Approximate values from a learned model for possibly hypothetical materials:

Crystal	Space group	Case	Functional	Result
Mg5InSb4	Cm	(205) face	ML-RPBE	E_ads(H) from RPBE 0.0 eV
CsNbI6	C2/c	(11-1) surface	ML-RPBE	E_ads(C) from RPBE 4.5 eV
ScNiZr2	P4/nmm	(110) face	an ML model of the study of adsorption in HSE06+D4 (starting from r2SCAN's structures)	hydrogen adsorption energy E_ads at the HSE06-D4 level -1.3 eV
La3Ge18Ir4Rh8	Cm	(20-3) surface	an ML model of the study of adsorption in HSE06 (starting from r2SCAN's structures)	HSE06-calculated fluorine adsorption energy ΔE_F -1.3 eV